## monoclinic Mg$_3$ZnAg [C2/m]
ML-r2SCAN results
dip reflectance: 78 %

## rhombohedral Rh$_2$AgSn$_4$ [R-3m]
ML-r2SCAN results
dip reflectance: 48 %

## tetragonal Y$_2$Rh$_5$PtGe$_2$ [P4/mbm]
ML-r2SCAN results
dip reflectance: 46 %

## monoclinic Pd$_8$B$_2$Sb [C2/m]
ML-r2SCAN results
dip reflectance: 47 %

## BaPdIrP2 [I-4m2]
ML-r2SCAN results
dip reflectance: 26 %

## triclinic MgMn$_2$Ga$_{12}$Ag$_3$ [P-1]
ML-r2SCAN results
dip reflectance: 66 %

## tetragonal LiZn [P4/nmm]
ML-r2SCAN results
dip reflectance: 39 %

## Sn3Au2Ga4 [C2/m]
ML-r2SCAN results
dip reflectance: 73 %

## tetragonal Zr$_2$Cd$_2$Co$_2$Ni$_4$Au$_2$C$_3$ [P4/mmm]
ML-r2SCAN results
dip reflectance: 43 %

## ZrNiPtSc [I-4m2]
ML-r2SCAN results
dip reflectance: 38 %

## orthorhombic YZn$_9$Ni$_6$Pt$_8$ [Imm2]
ML-r2SCAN results
dip reflectance: 51 %

## monoclinic SrAl$_3$Ge$_2$ [P2/m]
ML-r2SCAN results
dip reflectance: 48 %

## rhombohedral Ti$_2$Co$_5$Al$_3$ [R-3m]
ML-r2SCAN results
dip reflectance: 47 %

## orthorhombic Y$_6$Zn$_3$B$_2$Pd$_{12}$ [Cmce]
ML-r2SCAN results
dip reflectance: 42 %

## tetragonal CaPdRhB$_2$ [I-4m2]
ML-r2SCAN results
dip reflectance: 38 %

## ScCuCo2 [F-43m]
ML-r2SCAN results
dip reflectance: 46 %